crystal, symmetry, functional, bulk modulus [GPa]
Mn6Cd4Bi15I5, P-1, ML-DFT-r2SCAN, 17.2
CaFe4Te2P2O16, C2/c, ML-r2SCAN+U, 94
AlPtSnO6, P42nm, ML-r2SCAN+U, 226
Be5W, "F-43m, cubic", ML-DFT-r2SCAN, 178
SbV3O9, "P-1, triclinic", ML-r2SCAN+U, 22.0
PH15C14NClO, P-1, ML-r2SCAN+rVV10, 11.3
WIr2Pt, P4/mmm, ML-DFT-r2SCAN, 346
RhGaO3, "R3m, rhombohedral", ML-DFT-r2SCAN, 213
AlNb7V7AsO32, P1, ML-r2SCAN+U, 202
SrMg2P2, P-3m1, ML-r2SCAN+rVV10, 60
Mo7GeO16, "Cmmm, orthorhombic", ML-r2SCAN+U, 255
La3Cu, "P31m, trigonal", ML-DFT-r2SCAN, 31.5
Ca6SnPt3, P63mc, ML-DFT-r2SCAN, 46.4
AuCuMn9InAs2, "Amm2, orthorhombic", ML-DFT-r2SCAN, 82
Mg2Zn4Ag17Sn, Pmmm, ML-DFT-r2SCAN, 95
In2Ba2Sb2P, "P-1, triclinic", ML-r2SCAN+rVV10, 35.4